crystal	space group	system	theory	VBM depth below vacuum [eV]
SiTeO5	P-3c1	(0001) surface	ML-r²SCAN	8.34
Ba1 F6 Nb1	C2/m	(010) surface plane	ML-r²SCAN	3.72
(213)-oriented BaGeAs$_{2}$ surface	I$\bar{4}$2d	-	ML-r²SCAN+D4	3.79
(101)-oriented Pb$_{5}$Te$_{4}$Se surface	I4/mmm	-	ML-r²SCAN+rVV10	4.69
(001)-oriented LaBi$_{3}$Te$_{6}$ surface	C2/m	-	ML-r²SCAN	5.70
(001)-oriented Ag$_{2}$HgSiS$_{4}$ surface	I$\bar{4}$2m	-	ML-r²SCAN	5.25
NiTiO3	C2/m	(001) surface	ML-r²SCAN	5.86
(100)-oriented LiScCoSb surface	F$\bar{4}$3m	-	ML-r²SCAN	2.94